Machine-learning estimates, not calculations

[surrogate HSE06] monoclinic hafnium(IV) oxide [P21/c], complex of a tin-on-hafnium substitution and a nitrogen-on-oxygen substitution: binding energy Eb ((N_O–Sn_Hf)^3+ formed from N_O^3+ + Sn_Hf^0, energy released on pairing) = 0.59 eV
[surrogate HSE06] cassiterite (tin(IV) oxide), complex of interstitial hydrogen and a silicon-on-tin substitution: binding energy Eb (neutral pair from neutral constituents, energy released on pairing) = 0.49 eV
[estimated HSE06] HfZrO4 [Pc], Ba on Hf's site next to Ga on O's site, an ordered alloy: binding energy Eb ((Ba_Hf–Ga_O)^4- formed from Ba_Hf^2- + Ga_O^2-, energy released on pairing) = -0.21 eV
[ML-HSE06] low quartz (silicon(IV) oxide), complex of interstitial sodium and an oxygen vacancy: binding energy Eb ((V_O–Na_i)^+ formed from V_O^0 + Na_i^+, energy released on pairing) = -0.02 eV
[surrogate HSE06] θ-Al2O3 [C2/m], Ca on Al's site next to interstitial H: binding energy Eb (Fermi energy at the conduction band edge, energy released on pairing) = -0.25 eV
[ML-estimated HSE06] C (carbon) [Fd-3m], complex of lithium on a lattice site and arsenic on a lattice site: binding energy Eb ((As_C–Li_C)^+ formed from As_C^+ + Li_C^0, energy released on pairing) = 2.74 eV
[ML-predicted HSE06] GaN (gallium mononitride), complex of an indium-on-gallium substitution and a hafnium-on-gallium substitution: binding energy Eb (Fermi energy at the valence band edge, energy released on pairing) = 0.02 eV
[ML-estimated HSE06] alpha-quartz GeO2 [P3121], Fe on Ge's site next to Ti on Ge's site: binding energy Eb ((Fe_Ge–Ti_Ge)^2+ formed from Fe_Ge^+ + Ti_Ge^+, energy released on pairing) = 0.25 eV
[ML-estimated HSE06] sphalerite (zinc monosulfide), complex of a sulfur self-interstitial and a lutetium-on-zinc substitution: binding energy Eb (Fermi energy at mid-gap, energy released on pairing) = 0.41 eV
[surrogate HSE06] c-diindium trioxide, complex of an oxygen vacancy and a bromine-on-oxygen substitution: binding energy Eb ((Br_O–V_O)^3+ formed from Br_O^+ + V_O^2+, energy released on pairing) = -0.28 eV
[surrogate HSE06] wurtzite beryllium monoxide, complex of interstitial vanadium and a lithium-on-beryllium substitution: binding energy Eb ((Li_Be–vanadium_i)^2+ formed from Li_Be^- + vanadium_i^3+, energy released on pairing) = 2.66 eV
[ML-HSE06] ZnO (zinc monoxide), complex of interstitial potassium and a sodium-on-zinc substitution: binding energy Eb ((Na_Zn–K_i)^0 formed from Na_Zn^- + K_i^+, energy released on pairing) = 0.69 eV
[ML-HSE06] monoclinic ZrO2 [P21/c], B on Zr's site next to Sb on Zr's site: binding energy Eb ((B_Zr–Sb_Zr)^2- formed from B_Zr^- + Sb_Zr^-, energy released on pairing) = 0.4 eV
[ML-HSE06] 2H-tungsten(IV) selenide [P63/mmc], complex of a sodium-on-tungsten substitution and a molybdenum-on-tungsten substitution: binding energy Eb ((Mo_W–Na_W)^- formed from Mo_W^0 + Na_W^-, energy released on pairing) = 0.12 eV
[surrogate HSE06] rutile (titanium(IV) oxide), complex of a lithium-on-titanium substitution and an arsenic-on-oxygen substitution: binding energy Eb (neutral pair from neutral constituents, energy released on pairing) = 5.13 eV
[estimated HSE06] Si (elemental silicon), complex of interstitial nitrogen and zinc on a lattice site: binding energy Eb ((Zn_Si–N_i)^0 formed from Zn_Si^- + N_i^+, energy released on pairing) = 1.55 eV
[estimated HSE06] Ge (germanium), complex of tin on a lattice site and silicon on a lattice site: binding energy Eb (neutral pair from neutral constituents, energy released on pairing) = 0.01 eV
[surrogate HSE06] monoclinic gallium sesquioxide, complex of a selenium-on-oxygen substitution and a sulfur-on-oxygen substitution: binding energy Eb ((S_O–Se_O)^2+ formed from S_O^2+ + Se_O^0, energy released on pairing) = 0.79 eV
[surrogate HSE06] Cu2O (red copper oxide) [Pn-3m], complex of a zirconium-on-copper substitution and a chlorine-on-oxygen substitution: binding energy Eb ((Cl_O–Zr_Cu)^2+ formed from Cl_O^+ + Zr_Cu^+, energy released on pairing) = -0.51 eV
[surrogate HSE06] GaAs (gallium monoarsenide), complex of a silicon-on-arsenic substitution and a germanium-on-gallium substitution: binding energy Eb ((Ge_Ga–Si_As)^0 formed from Ge_Ga^+ + Si_As^-, energy released on pairing) = 0.58 eV
[ML-predicted HSE06] 4H-carborundum [P63mc], complex of a lutetium-on-silicon substitution and a boron-on-silicon substitution: binding energy Eb ((B_Si–Lu_Si)^- formed from B_Si^- + Lu_Si^0, energy released on pairing) = 0.76 eV
[ML-HSE06] wurtzite AlN [P63mc], Cl on N's site next to interstitial N: binding energy Eb (neutral pair from neutral constituents, energy released on pairing) = 3.74 eV
[ML-predicted HSE06] AlAs (aluminium arsenide), complex of a gallium-on-arsenic substitution and a gallium-on-aluminum substitution: binding energy Eb (Fermi energy at mid-gap, energy released on pairing) = 0.27 eV
[estimated HSE06] 2H-MoS2 [P63/mmc], Nb on Mo's site next to Sc on Mo's site: binding energy Eb ((Nb_Mo–Sc_Mo)^- formed from Nb_Mo^- + Sc_Mo^- + h⁺, energy released on pairing) = -0.14 eV